## Cs2KUBr6 in Fm-3m, (110) surface, from the bulk band edges
ML-HSE06 results
E_vac − E_VBM: 4.77 eV

## monoclinic aluminium niobate in C2/c, (11-1)-oriented surface, from the bulk band edges
ML-HSE06 results
E_vac − E_VBM: 7.86 eV